Estimated by a model fitted to DFT

At the ML-estimated r²SCAN+rVV10 level, tetragonal TaTe4(100) on top of orthorhombic BiF3(010) (remark: this method failed a lab check: work of separation) shows a separation work of 0.26 J/m².